{"compound": "Ba6SrZrB6O18", "space_group": "R-3", "system": "potassium-for-barium substitution (KBa)", "method": "ML-HSE", "remark": "further charges may be stable", "acceptor ionization energy (0/-) [eV]": 0.73}